Within ML-r2SCAN, Cd4SiS6 in Cc is found to have a m_dh* of 2.32 m_e.
CuAlGeS4 in I-4 was studied in ML-r2SCAN+rVV10, where its m_dh* equals 4.2 m_e.